Rough figures, taken from calculations and perturbed at random.

In approximate HSE06, the highest saddle-point energy for solute jumps associated with Ga migration by the vacancy mechanism in AlN (P63mc, wurtzite, on Al's site, paired with a vacancy of Al, charge -3) is 1.5 eV.
Approximate HSE06 predicts the three-dimensional migration energy for interstitial nitrogen diffusion in ZnTe (1- charge state) (remark: The final single points moved r2SCAN's barrier by +0.13 eV, so it depends on the k-points, or on which electronic state a run finds) to be 1.48 eV.
Evaluating the highest saddle-point energy for solute jumps for migration of the F_O–v_O pair in bixbyite Y2O3 (3+ charge state) (remark: The guest and the vacancy have formal charges of one sign, so they may repel, and be kept together only by the definition) with approximate HSE06 gives 0.8 eV.
Turning to interstitial nitrogen diffusion in Ag, the approximate r²SCAN three-dimensional migration energy amounts to about 0.21 eV.
According to approximate HSE06 with spin–orbit coupling, the ΔE_v (Hg0.4375Zn0.5625S0.8125Se0.1875 relative to ZnS0.25Se0.75) for a Hg0.4375Zn0.5625S0.8125Se0.1875/ZnSSe (Se fraction 0.75) heterostructure on GaAs(001) equals -0.19 eV.
The approximate dielectric-dependent hybrid with spin–orbit coupling result for the ΔE_c (KNb0.25Sb0.75O3 relative to AgTa0.75Sb0.25O3) of AgTa0.75Sb0.25O3/KNb0.25Sb0.75O3 on KNb0.25Sb0.75O3(001) (remark: this method failed a lab check: barrier for electrons) is -0.8 eV.
The approximate r²SCAN number for the E(Ga site, bulk GaAs) − E(main interface site) of Ge in place of Al or Ga at the interface of Al0.5Ga0.5As on GaAs(001) (1.56×10¹⁴ per cm²) is about 0.11 eV.
At the approximate HSE06 level, the partitioning energy (bulk In0.5Al0.5As minus bulk InP) for a substitutional Zn impurity (Al or In site) at the In0.5Al0.5As/InP(001) interface (1.43×10¹⁴ cm⁻²) is about -0.07 eV.
Applied to substitutional scandium on the gallium site paired with substitutional beryllium on the gallium site in GaN, approximate r²SCAN gives the charge-state transition level (0/1−) referenced to the VBM as about -0.28 eV.
Q: What is the approximate r²SCAN impurity segregation energy (interface minus bulk In0.5Al0.5As) for Te in place of As or P at the interface of In0.5Al0.5As on InP(001) (0.72×10¹⁴ per cm²)? A: -0.13 eV.
The approximate HSE06 data give the three-dimensional migration energy for interstitial sodium diffusion in bixbyite In2O3 (1+ charge state) as 1.61 eV.
The value we adopt for the approximate r2SCAN with HSE06 band edges electron injection barrier of ScRu on ZnO(0001) (remark: this method failed its lab check) is about -0.86 eV.
The approximate r2SCAN with HSE06 band edges functional places the electron injection barrier for WNi4 on InAlP2(001) (remark: this method failed its lab check) at 1.58 eV.
When a substitutional Te impurity (Ge or Si site) at the Si0.5Ge0.5-on-Si(110) interface (0.6×10¹⁴ cm⁻²) (remark: the alloy is an ordered stand-in) is treated with approximate r²SCAN, the dopant segregation energy (interface minus Si bulk) is -0.07 eV.
With approximate r2SCAN+rVV10 with HSE06 band edges, the hole injection barrier for HfSe2 monolayer supported on In(101) (remark: this method failed a lab check: a barrier's change between two contacts, against spectra) is about 1.00 eV.
